Estimates for ideal, clean interfaces

[surrogate r²SCAN+rVV10] orthorhombic calcium scandate (100) covered by orthorhombic Ti3B4(001) (remark: this method failed a lab check: work of separation): work of separation = 1.33 J/m²
[surrogate r²SCAN+rVV10] trigonal BaMg2Bi2(10-11) covered by rhombohedral nickel carbide (01-12) (remark: this method failed a lab check: work of separation): work of separation = 2.18 J/m²
[surrogate r²SCAN+rVV10] P4/nmm HfSiS(001) on Fm-3m Ni(110): work of separation = 2.15 J/m²
[surrogate r²SCAN+rVV10] tetragonal pentatungsten trisilicide (101) covered by cubic sodium(110): work of separation = 1.49 J/m²
[surrogate r²SCAN+rVV10] orthorhombic germanium monosulfide (001) covered by cubic ZrW2(100) (remark: this method failed a lab check: work of separation): work of separation = 3.15 J/m²
[surrogate r²SCAN+rVV10] cubic ScRh3(110) covered by cubic YZn(100): work of separation = 4.24 J/m²
[surrogate r²SCAN+rVV10] rhombohedral calcium cyanamide (11-20) covered by orthorhombic tantalum monoboride (010) (remark: this method failed a lab check: work of separation): work of separation = 1.77 J/m²
[surrogate r²SCAN+rVV10] R3c ZnSnO3(11-20) on P-43m Cu3NbS4(110): work of separation = 1.01 J/m²
[surrogate r²SCAN+rVV10] rhombohedral yttrium iodide (0001) covered by cubic LaRu2(100) (remark: this method failed a lab check: work of separation): work of separation = 0.55 J/m²
[surrogate r²SCAN+rVV10] tetragonal tin(110) covered by hexagonal LiPd(0001): work of separation = 2.2 J/m²
[surrogate r²SCAN+rVV10] Pm-3m HoMg(110) on Pnma PdGe(111): work of separation = 2.94 J/m²
[surrogate r²SCAN+rVV10] orthorhombic CaPtO3(001) covered by tetragonal Mo3B2(110) (remark: this method failed a lab check: work of separation): work of separation = 2.43 J/m²